Pd₃VTi₄ [P4/mmm, no. 123]
functional: ML-HSE
estimated bandgap: 0.00 eV

In₁₃AuSi₁₇B [Pm, no. 6]
functional: ML-HSE
estimated bandgap: 0.00 eV